compound; space group; method; reflectance at 650 nm [%]
Ag5ZnSi; #63; ML-DFT-r2SCAN; 66.2
CaPd6Ga2; #12; ML-DFT-r2SCAN; 61.1
La8Mg2Zn; #12; ML-DFT-r2SCAN; 68.8
Sc4CS2; #166; ML-r²SCAN+rVV10; 34.1
Ag2IrSi10; #55; ML-DFT-r2SCAN; 49.2
Ba4Ga7SiPd4Au4; #47; ML-DFT-r2SCAN; 63.1
La2Pt3In2; #63; ML-DFT-r2SCAN; 50.8
La4GeAs2S; #10; ML-r²SCAN+rVV10; 31.2
ZrFe2Cu; #63; ML-DFT-r2SCAN; 58.2
Sc2TaIr5B2; #127; ML-DFT-r2SCAN; 49.5
Ca4Ge5Si2; #10; ML-DFT-r2SCAN; 48.4
Zn3In12Ag; #123; ML-DFT-r2SCAN; 90.7